Ba2Zn7Al (P-4m2) by ML-r2SCAN => bulk modulus B<sub>0</sub> 47 GPa